README: all listed values are machine-learned estimates of what the stated method would give and should not be cited as calculations or measurements. Some random noise has been added.

In ML-HSE06, the pair dissociation energy (energy needed to split the neutral pair into isolated neutral defects) associated with substitutional Cr on the La site and one Au atom in an interstitial position side by side in LaAlO3 is 4.0 eV.
If you need the defect-defect binding energy for In2O3 (Ia-3) with interstitial Al sitting right next to Ru at a site normally held by In (remark: all defects neutral), ML-HSE06 gives 0.59 eV.
Applied to the Sr_B substitutional defect and substitutional C on the N site side by side in cubic BN, ML-HSE06 gives the pair dissociation energy (energy needed to split the neutral pair into isolated neutral defects) as 0.71 eV.
ML-HSE06 predicts the neutral binding energy (referenced to the two isolated neutral defects, positive if pairing is favoured) for Cu occupying one Zn site and a single B interstitial on neighbouring sites in wurtzite ZnO to be about 3.3 eV.
Note on Al2O3 (C2/m) with the Sc_i defect sitting right next to interstitial F (remark: all defects neutral): binding energy with ML-HSE06 is 5.64 eV.
Result for the first-neighbour pair formed by Sb at a site normally held by C and the H_i defect in 3C-SiC, ML-HSE06 level, pair dissociation energy (energy needed to split the neutral pair into isolated neutral defects): about 0.2 eV.
In this work, the pair binding energy (neutral charge states, negative if unbound) for substitutional As on the S site directly beside a single N interstitial in bulk 2H-WS2 at the ML-HSE06 level is 1.02 eV.
What does ML-HSE06 give for the neutral-state binding energy of a pair of adjacent defects in monoclinic HfO2 comprising the Ti_i defect and substitutional P on the O site? about 3.44 eV.
